Estimates for ideal, clean interfaces

surrogate r2SCAN+rVV10 predicts that a film of CoSn<sub>2</sub>(110) (I4/mcm) on Au(100) (Fm-3m) has an ideal work of separation of 2.03 J/m2. surrogate r2SCAN+rVV10 gives a film of Ti<sub>2</sub>AlN(0001) (P6<sub>3</sub>/mmc) on NaHoS<sub>2</sub>(0001) (R-3m) (remark: this method failed a lab check: work of separation) an ideal work of separation of 1.46 J/m2. surrogate r2SCAN+rVV10 predicts that a film of YbIn(111) (Pm-3m) on InTe(111) (Fm-3m) has an ideal work of separation of 1.48 J/m2. surrogate r2SCAN+rVV10 gives a film of CoGa(110) (Pm-3m) on LiGa(100) (Fd-3m) an ideal work of separation of 2.01 J/m2. surrogate r2SCAN+rVV10 gives a film of AuSn(10-10) (P6<sub>3</sub>/mmc) on CrBr<sub>3</sub>(0001) (R-3) (remark: this method failed a lab check: work of separation) an ideal work of separation of 0.32 J/m2. surrogate r2SCAN+rVV10 gives a film of InSb(110) (F-43m) on BaS(100) (Fm-3m) an ideal work of separation of 0.38 J/m2. surrogate r2SCAN+rVV10 predicts that P-6m2 TaN(10-10) on Cmcm LaRh(010) has an ideal work of separation of 1.96 J/m2. surrogate r2SCAN+rVV10 predicts that a film of FeAl<sub>6</sub>(001) (Cmcm) on Pt<sub>2</sub>Si(101) (I4/mmm) has an ideal work of separation of 3.03 J/m2. surrogate r2SCAN+rVV10 gives Cmcm YGe(001) on Pnma BeAl2O4(100) (remark: this method failed a lab check: work of separation) an ideal work of separation of 2.31 J/m2. surrogate r2SCAN+rVV10 predicts that a film of PaIr<sub>3</sub>(110) (Pm-3m) on LaYO<sub>3</sub>(100) (Pnma) (remark: this method failed a lab check: work of separation) has an ideal work of separation of 2.72 J/m2. surrogate r2SCAN+rVV10 gives a film of Lu(10-11) (P6<sub>3</sub>/mmc) on Pt(100) (Fm-3m) an ideal work of separation of 6.03 J/m2. surrogate r2SCAN+rVV10 predicts that I4/mmm In(110) on I-42d CaGeN2(110) (remark: this method failed a lab check: work of separation) has an ideal work of separation of 0.97 J/m2.